About these data: all values are estimated by a machine-learned model of the named method and are neither calculated nor measured. Some random noise has been added.

The predicted work of separation after relaxation for Pb(111) on MgO(110) (rock salt structure) with B at 0.57 monolayer coverage between them (remark: not checked against measurements), using estimated r2SCAN, is 0.7 J/m².
For Cu(001) on MgF2(110) (rutile structure) with an amount of Ti equivalent to 0.15 ML trapped beneath the film (remark: this method failed a lab check: a work of adhesion's change between two substrates), the estimated r2SCAN+rVV10 work of separation (relaxed, with the impurity staying on whichever surface gives the lower energy) is about 0.86 J/m2.
Within the estimated r2SCAN approximation, the solute segregation energy (energy with the dopant at its preferred interface site less that with it in the semiconductor) for the Sn-on-Ge substitution located at the Ge(001)/ErGa3 boundary (remark: an idealized interface) takes the value -0.11 eV.
We consider S on the Si sublattice immediately neighbouring F occupying one Si site in silicon, for which the estimated HSE06 defect-pair binding energy (all species neutral, positive for attraction) is 2.23 eV.
At the estimated r2SCAN+rVV10 level, the separation energy per unit area (after relaxation, impurity kept on the side that minimizes the energy) for Cr(110) bonded to NbO(110) (niobium monoxide structure) with N impurities at 1.3e15 cm⁻² in between (remark: this method has passed no lab check, and failed one on pairs that react) is about 3.3 J/m².
In estimated r2SCAN, the work of separation (relaxed, with the impurity staying on whichever surface gives the lower energy) associated with W(110) bonded to Fe2P-type Pd2Si(11-21) with 1.2e15 F atoms per square centimetre in between (remark: not checked against measurements) is 0.30 J/m2.
The estimated r2SCAN prediction for the segregation energy of a substitutional Te atom in the interfacial region of Y (hcp)/Si(110) (remark: an idealized interface) is about -2.0 eV.
Density functional theory with estimated HSE06 puts the pair binding strength (energy by which the neutral pair lies below its separate neutral constituents) for one H atom in place of a host Ge atom immediately neighbouring Sr substituting for Ge in SiGe, ordered as zinc blende (the real alloy is random) at 2.54 eV.
Based on estimated HSE06, the complex binding energy (sum of the two neutral formation energies minus that of the neutral pair) for As substituting for S directly beside one Mo atom in an interstitial position in bulk 2H-WS2 is estimated at 1.8 eV.
For Ag(111) bonded to C49-type TiSi2(111) with 3.9 atoms of N per square nanometre in between (remark: this method has passed no lab check, and failed one on pairs that react), we find the estimated r2SCAN+rVV10 relaxed film-substrate work of separation to be about 1.8 J/m².
As for the RhSi/Si(001) interface with Cu at an interstitial site (remark: an idealized interface), the segregation energy (dopant energy at the best interface site minus that inside the semiconductor) with estimated r2SCAN comes out at -1.84 eV.
Our estimated r2SCAN estimate of the interface segregation energy (lowest-energy interface site minus semiconductor bulk site) for substitutional Bi at the buried interface of amorphous Tm0.7Al0.3O0.91N0.39-covered SiGe3(001) (remark: an idealized interface; a learned potential made the glass) is about -1.4 eV.
The estimated HSE06 data give the binding energy (drop in energy from two distant neutral defects to one neutral pair) for one F atom in place of a host N atom and H at a site normally held by N on neighbouring sites in cubic BN as 2.4 eV.
